Estimates from a network trained on simulations for possibly hypothetical materials (not first-principles results)

Calculations on Ba6Au2Ge (Pnnm, No. 58) with ML-r2SCAN meta-GGA yield a plasma energy ħω_p of 1.29 eV.
With ML-r2SCAN+rVV10, we obtain for a Pt3Sn (111) coating on WSi2 (001) (molybdenum disilicide structure) (remark: this method failed a lab check) a work of separation of 3.61 J m⁻².
With ML-r2SCAN meta-GGA, we obtain for a dilute Ca solute in Ta (Im-3m) an impurity solution energy relative to its pure element of 3.01 eV.
With ML-r2SCAN meta-GGA, we obtain for Pb2YSbO6 (C2/m, No. 12) a me* of 0.38 mₑ.
Calculations on Lu on diamond(111) with ML-r2SCAN with HSE06 band edges (remark: this method failed a lab check) yield a Schottky barrier Φn of 4.12 eV.
Calculations on amorphous Ge26Sn13Se61 with ML-r2SCAN with HSE06's shift (remark: a learned potential made the glass; this method failed a lab check) yield a predicted optical gap E_opt from Tauc extrapolation of 1.26 eV.
With ML-r2SCAN+rVV10 with HSE06 band edges, we obtain for a Ga (100)/Fe2O3 (0001) stack (remark: this method failed a lab check) a Schottky barrier Φn of 1.11 eV.
Calculations on MoTi6 (Fm-3m) with ML-r2SCAN meta-GGA yield a plasma energy ħω_p of 3.82 eV.
With ML-r2SCAN+U, we obtain for CaNiO3 (R-3, No. 148) an incompressibility of 147 GPa.
With ML-r2SCAN meta-GGA, we obtain for the (101) face of Na4Rb2Ti2O7 (P21/c, No. 14) a valence band maximum below the vacuum level of 4.20 eV.
With ML-r2SCAN+rVV10, we obtain for the (111) face of MgAu2As2 (P4/nmm, No. 129) an E_vac − EF of 4.72 eV.
With an ML model of the bands' velocities (r2SCAN, with PBEsol's spin-orbit correction), we obtain for MnFeCo4SnPt4 (P3m1) a Drude plasma frequency calculated with r2SCAN of 4.45 eV.